| compound | space group | theory | resistivity ρ at 300 K [μΩ·cm] |
|---|---|---|---|
| InNi5As | P4/mmm | ML-PBEsol with spin–orbit coupling | 16.4 |
| La12S7Sn2Te | P21 | ML-DFT (r2SCAN) | 118 |
| In3O3Sc | C2/m | ML-DFT (r2SCAN) | 33.9 |
| Ba3In7Mg2 | R-3m | ML-DFT (r2SCAN) | 39.4 |
| Ca3Rh2Sr4 | C2/m | ML-DFT (r2SCAN) | 33.0 |
| InOSc3 | Pm-3m | ML-DFT (r2SCAN) | 30.3 |
| Au8Mg3Zn | Immm | ML-PBEsol with spin–orbit coupling | 9.1 |
| CaMgZn4Al4Ge4 | P3m1 | ML-DFT (r2SCAN) | 20.0 |
| Ge3K2 | Immm | ML-PBEsol with spin–orbit coupling | 39.4 |
| Ca2O4Sc | I4/mmm | ML-DFT-PBEsol | 71 |
| CaPt2Y | P4/mmm | ML-PBEsol with spin–orbit coupling | 7.9 |
| Nb5Pd2W4 | C2/m | ML-DFT (r2SCAN) | 39.0 |
| ScAu | Pm-3m | ML-DFT (r2SCAN) | 24.8 |
| Bi4NNb4O4Y3 | Immm | ML-DFT-PBEsol | 45.5 |
| CuGe2IrNi2 | Pm-3 | ML-PBEsol with spin–orbit coupling | 25.8 |
| CNaTe2Zr2 | R-3m | ML-PBEsol with spin–orbit coupling | 51 |
| Sr2V5 | I4/mmm | ML-DFT (r2SCAN) | 84 |
| AgNpS4Ti | P2/m | ML-DFT (r2SCAN) | 134 |
| Mn3Cu5 | Cmmm | ML-DFT-PBEsol | 12.3 |
| Au3BiSr | P4/nmm | ML-PBEsol with spin–orbit coupling | 58 |
| Ac4AsS3 | C2/m | ML-DFT-PBEsol | 17.1 |
| CeAuTl | P63/mmc | ML-DFT-PBEsol | 80 |
| La2In14Ni3Pt9 | R-3m | ML-DFT (r2SCAN) | 26.1 |
| MgTi3 | P-6m2 | ML-DFT (r2SCAN) | 66 |
| EuPtSn | I41md | ML-PBEsol with spin–orbit coupling | 60 |
| Ca12CoGe13In3Mn | P-62m | ML-DFT (r2SCAN) | 98 |
| Ge2LuMn | Pbam | ML-DFT (r2SCAN) | 108 |
| Sc3Rh4Ge4 | Immm | ML-DFT (r2SCAN) | 59 |
| Al3Sc12Si7Sr2 | Fm-3m | ML-DFT-PBEsol | 123 |
| N5NbZr4 | C2/m | ML-DFT (r2SCAN) | 31.5 |
| Mo2TiC2 | P-3m1 | ML-DFT (r2SCAN) | 21.1 |
| N5TaY4 | I4/m | ML-DFT (r2SCAN) | 34.2 |